All values below are estimates from a machine-learned model of what the named method would give, not calculations or measurements. Some random noise has been added.

Note on the interface between Os(0001) and ZnO(10-10) (wurtzite type) containing fluorine impurities at 1.4e15 cm⁻² (remark: not checked against measurements): relaxed work of adhesion with estimated r2SCAN is 0.63 J m⁻².
Note that the estimated HSE06 neutral-interstitial binding energy for an extra palladium atom between lattice sites held at a vacancy whose nearest neighbours include two C in diamond-cubic germanium (Fd-3m, #227) is about 3.2 eV.
According to estimated r2SCAN, the best-site segregation energy (interface minus semiconductor interior) for the Cl_i defect at the interface of Zr2Si on SiGe(110) (remark: an idealized interface) equals -2.9 eV.
The value we adopt for the estimated r2SCAN segregation energy (best interface site versus semiconductor bulk, negative values favour pile-up) of the Sb/Si(110) heterointerface hosting nitrogen at an interstitial site (remark: an idealized interface) is -0.5 eV.
Checked the estimated r2SCAN bulk-to-interface segregation energy for an extra aluminum atom between lattice sites in the interfacial region of V4As3 (relaxed from COD 1527137)/Si(111) (remark: an idealized interface) and got -1.9 eV.
For a system consisting of the Fe(110)/Ni2Si(210) (Co2Si type) interface after the addition of 3.2 zirconium atoms per square nanometre (remark: this method has passed no lab check, and failed one on pairs that react), the estimated r²SCAN+rVV10 relaxed adhesion energy (work per area to split the interface, minimized over which surface keeps the impurity) is about 3.5 J m⁻².
